Estimates, from a fitted model

# ML-estimated Debye temperature θ_D [K]; ML-estimated thermal conductivity [W/(m K)]; ML-estimated energy of formation [eV per atom]; ML-estimated highest phonon frequency [cm⁻¹]
Cr15Pt2S15 330, 2.3, -0.8, 380
Nd4PBrO8 366, 1.6, -3.5, 930
Lu0.74Sc0.26MnSi 362, 3.4, -0.64, 370
CsOsO3 225, 2.7, -1.5, 710
tetragonal Ce2Te2Pb (P4/mbm, No. 127) 167, 1.8, -1.3, 150
Ce3Cd2Cu2Sb12Ru4 247, 1.4, -0.49, 230
As3Zr 352, 7.1, -0.72, 260
CaCo3Os4O12 440, 3.7, -1.4, 700
TbNiPO 335, 7.8, -2.1, 530
SrW13 325, 44, 0.11, 270
Al0.11Nb0.89 289, 12, -0.10, 290
Hf2.5Ni2Ge0.5 297, 12, -0.62, 260
tetragonal V5Ge2.4Si0.6 (I4/mcm, No. 140) 517, 4.6, -0.47, 430
KSrSb 201, 1.4, -0.9, 150
KCrRuO5 302, 3.1, -1.7, 870
Co2AuSi 324, 32, -0.19, 340